Values estimated by a neural network for possibly hypothetical materials (not calculations)

1. Sr2SnAs2 [Cmce]: ML-r2SCAN cohesive energy with spin-orbit coupling 3.5 eV/atom
2. CaLu2O7W [P21/c, monoclinic]: ML-r2SCAN reflectance below the gap 0.13
3. Al2In4Sr3 [C2/m, monoclinic]: ML-r2SCAN absorption of a small sphere in water (400 to 700 nm) 14 μm²/μm³
4. AsGa [P63mc, hexagonal], As vacancy defect (VAs), under the most favorable growth conditions for the defect: ML-r2SCAN+rVV10 with HSE06 band edges (remark: further charges may be stable) formation energy with Fermi level at valence band top (charge +1) 2.1 eV
5. C3H5N5O3Zn [Cc, monoclinic]: ML-r2SCAN+rVV10 density 2.3 g/cm³
6. F6LaMn [R-3, rhombohedral]: ML-HSE06 reflectance below the gap 0.041
7. Bi2Cs3KNa2 [P3m1, trigonal]: ML-r2SCAN+rVV10 electron mass (in the ab plane) 0.13 m_e
8. Pt3Ru3Ti4Zn2 [R-3m, rhombohedral]: ML-r2SCAN (remark: probably metallic, and in good metals electrons carry most of the heat) minimum lattice thermal conductivity 1.0 W/(m K)
9. B3Ca3NO10 [Pnma, orthorhombic]: ML-HSE06 estimated least direct gap with spin-orbit coupling 4.8 eV
10. AlO4Ru [I41md, tetragonal]: ML-r2SCAN+U+rVV10 net magnetic moment 0.00 μB/atom
11. Ti2CuAl [Amm2]: ML-r2SCAN absorption of a small sphere in water (400 to 700 nm) 17 μm²/μm³
12. BeFe8Sc24W3 [Cmm2, orthorhombic]: ML-r2SCAN longitudinal sound speed 4.9 km/s